Estimates, from a fitted model

# ML-estimated thermal conductivity [W/(m K)]; ML-estimated melting temperature [kelvins]; ML-estimated formation enthalpy [eV/atom]
CdSiP1.88As0.12: 8.7 1362 -0.28
Ca<sub>3</sub>AlSb<sub>3</sub> (calcium aluminum antimonide): 1.52 1460 -0.95
Ge<sub>0.11</sub>Sn<sub>0.89</sub>S: 0.86 952 -0.48
RbAgF2: 1.08 814 -1.97
Sr<sub>6</sub>Ca<sub>3</sub>Tb<sub>2</sub>Te<sub>3</sub>O<sub>21</sub>: 1.59 2236 -2.87
ZnTi<sub>2</sub>O<sub>10</sub>As<sub>1.6</sub>P<sub>0.4</sub>: 2.60 1339 -2.32
Be<sub>2</sub>Ge (beryllium germanide): 41.6 1567 -0.09
TiAlSn intermetallic: 12.6 1473 -0.39
Ag<sub>3</sub>SnP<sub>3.5</sub>In<sub>3.5</sub> (P2<sub>1</sub>/m, monoclinic): 2.98 956 -0.16
LiY<sub>0.39</sub>Lu<sub>0.61</sub>F<sub>4</sub> (lithium yttrium lutetium fluoride): 4.10 1138 -4.04
Sc<sub>2</sub>Yb<sub>2</sub>Lu<sub>2</sub>Si<sub>6</sub>O<sub>21</sub>: 4.50 2195 -3.52
Ni<sub>5</sub>P<sub>2</sub>Se<sub>2</sub>S<sub>8</sub>: 3.04 1123 -0.44
Pb<sub>0.78</sub>Sn<sub>0.22</sub>S (lead tin sulfide): 0.68 1113 -0.50
EuZrTe<sub>3</sub> (europium zirconium telluride): 0.83 1479 -1.37
InSb0.84As0.16: 5.5 848 -0.16
Cd<sub>0.87</sub>Be<sub>0.13</sub>Te (cadmium beryllium telluride): 1.70 1215 -0.49